These calculated values have been blurred a little, so none is exact

approximate HSE06 run on wurtzite AlN, Li_Al-Sc_Al pair finished: reaction energy gain for Li_Al(-1) + Sc_Al(0) → Li_Al–Sc_Al(-1) = 0.17 eV
approximate HSE06 run on monoclinic HfO2 (P21/c), nearest-neighbour configuration of substitutional Ba on the Hf site and a single Nb atom replacing Hf finished: -2/-3 ionization level above the VBM = 4.96 eV